- amorphous In71Ni29 oxide: ML-r2SCAN with HSE06's shift (remark: a learned potential made the glass; this method failed a lab check) predicted Tauc gap energy E_T 2.1 eV
- VH24C26NCl2O4 [P-1]: ML-r2SCAN+rVV10 effective mass of electrons 20 mₑ
- 1T'-MoTe2(001)/cubic YNiBi(110) interface: ML-r2SCAN+rVV10 with HSE06 band edges (remark: this method failed a lab check) Schottky barrier height for electrons 0.2 eV
- cubic LaNi2(110)/monoclinic Cu2GeS3(010) junction: ML-r2SCAN+rVV10 (remark: this method failed a lab check) W_sep 2.6 J m-2
- amorphous Y0.9Sr0.1O1.45 in contact with 4H-SiC: ML-r2SCAN with hybrid band edges (remark: a learned potential made the glass; this method failed a lab check) electron barrier height -0.2 eV
- trigonal SiO2(01-11) on 4H SiC(10-10): ML-r2SCAN+rVV10 with HSE06 band edges valence band offset E_v(SiO2) − E_v(SiC) -2.9 eV
- hexagonal Ti5Si3(10-10)/rhombohedral AlF3(11-20) interface: ML-r2SCAN+rVV10 with HSE06 band edges (remark: this method failed a lab check) Schottky barrier height for electrons 2.9 eV
- Y7Sc3Cr32P2N3 [P-3m1]: ML-r2SCAN shear modulus of elasticity 72 GPa